amorphous Ni67Si33 oxide | ML-DFT (r2SCAN) (remark: a learned potential made the glass) | static dielectric constant: 9
FrO₆PaW (Imma, orthorhombic) | ML-DFT (r2SCAN) | hole effective mass mp*: 2.2 m_0